Co3N on amorphous ZrO2 | ML-r2SCAN (remark: a learned potential made the glass) | work of separation W_sep without relaxation: 1.81 J/m^2
LaLuS3 (Pnma), neutral S vacancy, S-rich | ML-r2SCAN | formation energy: 4.36 eV
a-O51Ta44Y5 | ML-r2SCAN (remark: a learned potential made the glass; the modulus is about 15% above a fully relaxed glass's) | E-modulus: 147 GPa
a-S13Ge21Te66 | ML-r2SCAN+D3 (remark: a learned potential made the glass) | formation energy: 0.03 eV per atom